Estimates, from a fitted model

# ML-estimated atomic volume [Å³]; ML-estimated shear modulus [GPa]; ML-estimated total thermal conductivity [W/(m K)]
potassium vanadium bismuth oxide (KV2Bi3O10) is 15.41 26.0 1.33
rubidium lead oxide (Rb2PbO2) is 24.8 11.3 1.03
barium lithium molybdenum oxide (BaLi2Mo2O7) is 12.87 35.8 1.92
AgC2S6H12O12 is 11.52 7.6 1.17
orthorhombic EuRb2PWO8 (#73) is 16.67 28.9 2.14
NdSr3B3O9 is 13.28 40.8 1.42
LiAu is 15.13 22.8 90
Pb2CBr1.98N0.02O3 is 19.85 12.9 0.67
CrRbPO5 is 14.11 34.8 2.82
HgRbAsSe3 is 29.9 9.7 0.426
Pb0.9Sr0.1Ti0.995Mn0.005O3 is 12.80 48.5 2.19
niobium rhodium boride (NbRhB2) is 10.56 148 20.2
RbNbO2F is 14.67 60 27.6
Mo3Al3H15S4N3 is 12.00 19.0 3.64
CoBaSF is 18.94 32.1 2.13
Ca2DyFeH9 is 9.97 43.1 2.70
ScH5CClIO4 is 14.59 8.9 1.85
BaPt2Mg5 intermetallic is 22.2 23.9 22.0
SrSi2O5 is 11.97 58 2.76
cubic scandium tin telluride (ScSnTe) (#216) is 25.7 34.8 14.8
sodium lead nitride (NaPbN) is 18.63 25.2 3.27
VTe5H7NO2F3 is 15.42 8.7 0.91
TbAlHg intermetallic is 22.3 46.7 10.9
ZrCd2Se4 is 26.1 18.3 1.02